Q: What does ML-r²SCAN give for the (30-31) surface plane of RhSb in P6/mmm?
A: The vacuum work function is 4.71 eV.

Q: What does ML-r²SCAN+rVV10 give for B2SCl2O4F16 in Cc?
A: The electron effective mass is 22.8 mₑ.

Q: What does ML-r²SCAN+U give for Pb2ScTaO6 in Fm-3m?
A: The effective mass (holes) is 0.90 mₑ.

Task: estimate the ML-HSE06 + spin-orbit coupling result for the Al0.125Ga0.875As0.5625Sb0.4375/In0.375Ga0.625As0.375P0.625 heterojunction, pseudomorphic on GaSb(001) (remark: this method failed a lab check).
Answer: band offset CBM(second layer) − CBM(first layer) -0.14 eV

Q: What does ML-HSE06 give for YSiSrON glass (19.7 at.% Y, 15.4 at.% Si, 4.3 at.% Sr, 52.7 at.% O and 7.9 at.% N) (remark: a learned potential made the glass)?
A: The estimated bandgap with tail states is 4.56 eV.

Q: What does ML-r²SCAN+rVV10 give for R-3m Bi(0001) on P63/mmc YSF(0001) (remark: this method failed a lab check)?
A: The separation work is 0.25 J/m2.

Task: estimate the ML-HSE06 result for SbFeLaO4 in Imma.
Answer: ε_∞ 5.07

Q: What does ML-r²SCAN give for neutral Va(N) in TaSc2N2 in P4/nmm (N-rich)?
A: The formation enthalpy is 4.19 eV.

Q: What does ML-r²SCAN give for MgPd6Bi in P4/mmm?
A: The rigidity modulus is 44.7 GPa.

Q: What does ML-r²SCAN give for Tb3WO9Ga in P6_3 (300 K)?
A: The isotope-pure lattice thermal conductivity (LTC) is 2.71 W/m·K.

Task: estimate the ML-r²SCAN+rVV10 result for the (01-12) surface plane of Bi7Ag3K3Te14 in R-3.
Answer: vacuum work function 4.84 eV

Task: estimate the ML-r²SCAN result for the (01-12) surface plane of Hg3Cu6As4S12 in R3.
Answer: E_surf 0.33 J/m2